None of the values below was calculated or measured; each is a machine-learned estimate of what the named method would yield. Some random noise has been added.

Our ML-r2SCAN+rVV10 estimate of the interfacial work of separation (both surfaces relaxed, impurity retained by the one that binds it more strongly) for Pt (111)/GeO2 (110) (rutile type) with fluorine impurities at 4.2e14 cm⁻² between film and substrate (remark: this method failed a lab check: a work of adhesion's change between two substrates) is 1.16 J m-2.
ML-hybrid DFT (HSE06) binding energy (positive if they attract) (between neutral defects) for interstitial Ru next to interstitial Ta in zinc-blende AlAs (F-43m): 1.7 eV.
Turning to RuAl (110) on ζ-Fe2N-type W2C (111) with a sheet density of 6.8e14 nitrogen atoms per cm² between them (remark: not checked against measurements), the ML-DFT (r2SCAN) work of separation after relaxation amounts to about 2.5 J m-2.
The ML-DFT (r2SCAN) value of the bulk-to-interface transfer energy (dopant energy at the best interface site minus that in the semiconductor) for an interstitial nickel atom at the plane of contact between V3Sn and Si (111) (remark: an idealized interface) is -1.5 eV.
We report the ML-hybrid DFT (HSE06) complex binding energy (energy released on pairing) for neutral defects for the Ta-B pair (TaGe–BGe) in zinc-blende SiGe (ordered alloy) as 1.0 eV.
The table lists the ML-DFT (r2SCAN) bulk-to-interface segregation energy for substitutional indium in the interfacial region of Ni2Si/Ge (110) (remark: an idealized interface) as -0.8 eV.
For the lithium–molybdenum complex (Liᵢ–Moᵢ) in GaN, the ML-hybrid DFT (HSE06) complex binding energy for neutral pair from neutral constituents (positive if bound) is 0.89 eV.
For a hydrogen–titanium defect pair (H$_{\mathrm{C}}$–Ti$_{\mathrm{Si}}$) in 3C-SiC (No. 216), we find the ML-hybrid DFT (HSE06) pair binding energy (isolated defects minus complex) for neutral defects to be 1.92 eV.
For the Pd_i defect held at a vacant site bordered by one Mg in substitutional positions in silicon-I, we find the ML-hybrid DFT (HSE06) attachment energy (one extra neutral interstitial joining a neutral cluster, positive if bound) to be about 2.75 eV.
For the (Fe_i–W_i) defect complex in GaInO4Zn (P2/m, monoclinic, ordered alloy), we find the ML-hybrid DFT (HSE06) binding energy of the complex for neutral pair from neutral constituents (positive means attraction) to be about 1.21 eV.
For Ga-ended 211 MAX-type Ti2GaC (0001) coated with Sn (100), with sulfur at an areal density of 10.3 nm^-2 at the boundary (remark: this method has passed no lab check, and failed one on pairs that react), the relaxed adhesion energy (work per area to split the interface, minimized over which surface keeps the impurity) at the ML-r2SCAN+rVV10 level of theory is about 0.6 J m-2.
